Estimates, from a fitted model

# ML-estimated thermal conductivity [W/mK]; ML-estimated Debye θ [K]; ML-estimated average volume per atom [Å³]; ML-estimated formation enthalpy [eV/atom]; ML-estimated modulus of compression [GPa]
Ga₁.₅₄Sb₀.₄₆Se₀.₃: 12.5, 230, 24, -0.23, 49.9
CaCu₂Se₂: 1.54, 250, 19.6, -1.0, 66
Mg₄RuO₆: 5.6, 610, 9.9, -2.5, 153
Al₂Co (Fddd): 29.8, 580, 13.5, -0.40, 136
Ag₀.₉₆Na₀.₀₄GaO₂: 5.1, 360, 12.3, -1.5, 159
FeGeTe₃: 1.66, 180, 27, -0.18, 32.7
LiCrSe₂: 1.75, 290, 18.2, -1.0, 52
CsLi₅Te₃: 1.60, 220, 28, -1.2, 20.7
MnZrN: 16.3, 540, 12.5, -1.2, 177
RuSi₀.₂As₀.₈: 6.6, 370, 14.6, -0.41, 191
Se4SnTl2Zn: 0.54, 160, 27, -0.52, 25.8
Cd₄SiTe₃Se₃: 0.78, 170, 29, -0.52, 36.0
LiY0.4Lu0.6F4: 4.11, 380, 11.7, -4.0, 85
Fe₂Si₂O₇: 7.5, 610, 11.0, -2.5, 125
Pb₀.₉₃Ge₀.₀₇Se: 1.33, 170, 28, -0.48, 51
KEr₁.₁Sn₀.₉S₄: 1.40, 220, 26, -1.5, 33.1
FeSn3S4: 0.94, 250, 22, -0.49, 43.2
Y0.83Ti0.17CoSb: 1.78, 320, 19.7, -0.75, 105
In1.9Cd0.1O3: 7.7, 410, 12.9, -1.9, 174
BaGa2SiSe6: 0.65, 220, 26, -1.1, 39.5
TaRh (P4/mmm): 44.8, 320, 15.4, -0.48, 246
Ti₀.₉₁Mg₀.₀₉O₂: 5.1, 690, 11.0, -3.3, 191
Br₇N: 0.97, 110, 31, 0.15, 9.2
HoZn₂Sb₂: 7.3, 230, 25, -0.53, 57
MgSiS₀.₀₈N₁.₉₂Yb₀.₀₂O₀.₀₃: 15.0, 830, 11.2, -1.4, 171
K₃Nb₂: 21.1, 130, 44, 0.28, 11.0
YPtSn (F-43m): 16.8, 270, 21, -1.1, 120
Zr₁.₁₂Ir₀.₉₈Sb₀.₈₅₅P₀.₀₄₅: 6.8, 290, 20, -1.0, 163
Na₂O₄SiSr: 2.04, 460, 13.4, -2.8, 75
SiAg2S3: 0.274, 220, 21, -0.49, 54
Zr₀.₈Er₀.₂O₁.₉₂₆: 1.95, 530, 12.1, -3.8, 173
Nb₂PdO₇ (C2/m): 4.94, 430, 12.3, -2.1, 135